Surrogate-model predictions

Calculations on the cubic Ba3SnO(110)/cubic LuRh2(110) interface with ML-r2SCAN+rVV10 yield a work of separation of 1.8 J/m².